ML-r²SCAN gives the (110) surface of Ta5Ge3 (I4/mcm) a surface formation energy of 2.23 J m-2.

ML-r²SCAN predicts that the (101) surface plane of La<sub>2</sub>Au<sub>2</sub>Ga intermetallic (P4/mbm) has a surface formation energy of 0.91 J m-2.